Surrogate-model predictions for materials that may not exist (not first-principles results).

crystal  functional  remark  result
R-3m SmSI(0001) on Fddd Sc2Te3(001)  ML-r2SCAN+rVV10 with HSE06 band edges  4f levels left out  valence-band offset (SmSI minus Sc2Te3) -2.16 eV
Ba2TiO4 (010) on ZnO (11-20)  ML-r2SCAN+rVV10 with HSE06 band edges  -  valence-band offset (Ba2TiO4 minus ZnO) 0.03 eV
BaHCl (001) on tetragonal GeO2 (101)  ML-r2SCAN+rVV10 with HSE06 band edges  -  valence-band offset (BaHCl minus GeO2) 1.85 eV
TmOI (001) on AlInP2 (100) [zincblende (110)]  ML-r2SCAN+rVV10 with HSE06 band edges  4f levels left out  valence-band offset (TmOI minus AlInP2) -1.06 eV
SnO2 (100) on ZnO (10-10)  ML-r2SCAN+rVV10 with HSE06 band edges  -  valence-band offset (SnO2 minus ZnO) -1.08 eV
Cu2CdSnS4 (001) on BP (100)  ML-r2SCAN+rVV10 with HSE06 band edges  -  valence-band offset (Cu2CdSnS4 minus BP) -0.09 eV
Pr2O2S (0001) on Ag4SiO4 (101)  ML-r2SCAN+rVV10 with HSE06 band edges  4f levels left out  valence-band offset (Pr2O2S minus Ag4SiO4) 0.17 eV
CsHgF3 (100) on pyrochlore Bi2Zr2O7 (110)  ML-r2SCAN+rVV10 with HSE06 band edges  -  valence-band offset (CsHgF3 minus Bi2Zr2O7) -0.74 eV
InGaP2 (100) [zincblende (110)] on CuScO2 (11-20)  ML-r2SCAN+rVV10 with HSE06 band edges  -  valence-band offset (InGaP2 minus CuScO2) 0.87 eV
GaSb (100) on ZnSe (100), coincidence cell 2  ML-r2SCAN+rVV10 with HSE06 band edges  -  valence-band offset (GaSb minus ZnSe) 1.35 eV
Pnnm InS(100) on P212121 BaGeO3(001)  ML-r2SCAN+rVV10 with HSE06 band edges  -  valence-band offset (InS minus BaGeO3) 1.01 eV
RbErO2 (10-14) on Sc2S3 (001)  ML-r2SCAN+rVV10 with HSE06 band edges  4f levels left out  valence-band offset (RbErO2 minus Sc2S3) -1.30 eV
NaLuS2 (10-14) on NaYS2 (0001)  ML-r2SCAN+rVV10 with HSE06 band edges  -  valence-band offset (NaLuS2 minus NaYS2) -0.17 eV
SrTe (100) on Mg2PN3 (100)  ML-r2SCAN+rVV10 with HSE06 band edges  -  valence-band offset (SrTe minus Mg2PN3) 0.45 eV
CuAlS2 (101) on Si (111), coincidence cell 3  ML-r2SCAN+rVV10 with HSE06 band edges  -  valence-band offset (CuAlS2 minus Si) -1.11 eV
SrMg2N2 (10-11) on Si (111)  ML-r2SCAN+rVV10 with HSE06 band edges  -  valence-band offset (SrMg2N2 minus Si) -0.61 eV
P3221 SiO2(10-10) on I41/amd Mg2NF(001)  ML-r2SCAN+rVV10 with HSE06 band edges  -  valence-band offset (SiO2 minus Mg2NF) -2.87 eV
P4/nmm BiOI(001) on I4mm BaSrTi2O6(110) [perovskite (100)]  ML-r2SCAN+rVV10 with HSE06 band edges  -  valence-band offset (BiOI minus BaSrTi2O6) -0.36 eV
AgCl (110) on Zn2SnO4 (010) [spinel (110)]  ML-r2SCAN+rVV10 with HSE06 band edges  -  valence-band offset (AgCl minus Zn2SnO4) 0.82 eV
R-3m CdCl2(0001) on Cmce Ba5Sb4(001)  ML-r2SCAN+rVV10 with HSE06 band edges  -  valence-band offset (CdCl2 minus Ba5Sb4) -4.69 eV
Fm-3m NaCl(100) on P3121 BaZnO2(01-12)  ML-r2SCAN+rVV10 with HSE06 band edges  -  valence-band offset (NaCl minus BaZnO2) -1.81 eV
CsICl2 (11-20) on HfSiO4 (101)  ML-r2SCAN+rVV10 with HSE06 band edges  -  valence-band offset (CsICl2 minus HfSiO4) 0.43 eV
Si3Ge (112) [diamond structure (110)] on BaSnO3 (110), coincidence cell 2  ML-r2SCAN+rVV10 with HSE06 band edges  -  valence-band offset (Si3Ge minus BaSnO3) 3.03 eV
Fd-3m C(110) on Fm-3m YN(100)  ML-r2SCAN+rVV10 with HSE06 band edges  -  valence-band offset (C minus YN) -1.33 eV
Bi2Te3 (0001) on Te4O9 (0001)  ML-r2SCAN+rVV10 with HSE06 band edges  -  valence-band offset (Bi2Te3 minus Te4O9) 2.08 eV
SnTe (111) on PbF2 (111), coincidence cell 3  ML-r2SCAN+rVV10 with HSE06 band edges  -  valence-band offset (SnTe minus PbF2) 3.91 eV
CaTe (100) on Ba2ZrO4 (001)  ML-r2SCAN+rVV10 with HSE06 band edges  -  valence-band offset (CaTe minus Ba2ZrO4) 2.44 eV
P63/mmc AgCoO2(0001) on F-43m ErNiSb(110)  ML-r2SCAN+rVV10 with HSE06 band edges  4f levels left out  valence-band offset (AgCoO2 minus ErNiSb) -1.46 eV
Rb2ZnCl4 (001) on InSiTe3 (0001)  ML-r2SCAN+rVV10 with HSE06 band edges  -  valence-band offset (Rb2ZnCl4 minus InSiTe3) -2.00 eV
Sb2Te3 (0001) on Zr3GeO8 (101)  ML-r2SCAN+rVV10 with HSE06 band edges  -  valence-band offset (Sb2Te3 minus Zr3GeO8) 2.48 eV
F-43m CdSe(110) on Cmcm YBO3(100)  ML-r2SCAN+rVV10 with HSE06 band edges  -  valence-band offset (CdSe minus YBO3) 2.29 eV
KTaO3 (100) on Cu2ZnSnS4 (001)  ML-r2SCAN+rVV10 with HSE06 band edges  -  valence-band offset (KTaO3 minus Cu2ZnSnS4) -2.73 eV